Surrogate-model predictions

Q: What does surrogate HSE06 give for the first-neighbour pair formed by substitutional Ta on the Al site and As substituting for N in wurtzite AlN (P63mc) (remark: shallow levels aren't counted)?
A: The location of ε(0/-1) above the valence band edge is 5.32 eV.

Q: What does ML-HSE06 give for a complex of B at an Y site and W replacing an Y atom in cubic Y2O3 (Ia-3) (remark: shallow levels aren't counted)?
A: The thermodynamic charge transition level (0/-1) from the valence band is 4.68 eV.

Task: estimate the surrogate HSE06 result for Ba on B's site next to Se on N's site in bulk hexagonal BN (remark: shallow levels aren't counted).
Answer: ε(+1/0) referenced to the valence band edge 1.69 eV

Q: What does ML-predicted HSE06 give for a single Ge atom replacing Si immediately neighbouring S occupying one O site in zircon, ZrSiO4 (remark: shallow levels aren't counted)?
A: The +5/+4 level relative to the VBM is 0.04 eV.

Task: estimate the ML-predicted HSE06 result for Cl occupying one S site directly beside one Te atom in place of a host S atom in 2H-MoS2 (P63/mmc) (remark: shallow levels aren't counted).
Answer: ε(+1/0) − E_V 0.93 eV

Task: estimate the estimated HSE06 result for the Se_O-Li_i pair in monoclinic HfO2 (remark: shallow levels aren't counted).
Answer: (+3/+1) level measured from the valence band maximum 1.67 eV

Q: What does ML-predicted HSE06 give for the Ta_Ca-N_i complex in CaF2 (Fm-3m) (remark: shallow levels aren't counted)?
A: The transition level above valence band (+5/+4) is 1.36 eV.

Q: What does ML-estimated HSE give for the complex formed by an interstitial vanadium atom and zirconium substituting for aluminum in α-Al2O3 (R-3c) (remark: shallow levels aren't counted)?
A: The ε(+1/+2) − Ev is 5.07 eV.